Estimates, from a fitted model

Columns: ML-estimated band gap [eV]; ML-estimated enthalpy of formation [eV/atom]; ML-estimated modulus of rigidity [GPa]; ML-estimated incompressibility [GPa]
Pr2O2(CN2): 4.05 -2.28 27 110
MnHf2MgO6: 3.88 -3.33 90 170
Cd3As1.75P0.25: 0.14 -0.14 21 58
La0.6Nd1.4NiO4.13: 3.24 -3.01 73 140
In0.04Ga1.96O3 (R-3c, No. 167): 5.06 -2.24 100 220
CdTiGd2O6 (P21/c, No. 14): 3.65 -3.20 69 150
MgGdB3O7: 6.94 -3.11 90 170
BaCl5Mn2SnBr3 (Pm-3m, No. 221): 3.61 -1.64 11 27
Ag2Zr0.1Ti0.9O3: 2.42 -1.72 28 100
In1.29Ga0.71HgSe4: 1.65 -0.57 18 36
NaNb2MoS6: 0.73 -1.17 35 67
V3K3TeO11: 2.59 -2.23 17 35
Bi5Cs6Te: 0.44 -0.63 6.6 14
Gd3.15Ga0.85S6: 2.71 -2.03 33 75
Cu0.134Ag0.536Se2: 1.22 -0.03 13 31
K3As0.85P0.15S4: 3.01 -1.06 7.0 19
Sr2InCr0.92Al0.08S6 (P21/c, No. 14): 1.53 -1.45 28 60
LiBS2 (lithium metathioborate): 4.09 -0.98 26 56
Ba0.1Eu0.9ScCuS3: 1.68 -1.87 39 66
SiBr3.94I0.06: 4.98 -0.97 3.9 7.6
HfBe0.1Hg2.9Se2Cl6: 2.84 -1.12 9 21
K2CuNb0.75Ta0.25Se4: 2.11 -1.02 9 20
CeGd3S6: 1.47 -2.34 36 79
In2ScN3: 2.13 -0.72 64 140